Approximate values from a learned model for real and hypothetical materials (not calculations)

ML-r²SCAN run on LiInZrSe4 (space group #82), (310) face finished: ionization potential (IP) = 6.07 eV
ML-r²SCAN run on Li2ZrN2 (lithium zirconium nitride) (space group #164), (0001) face finished: ionization potential (IP) = 2.35 eV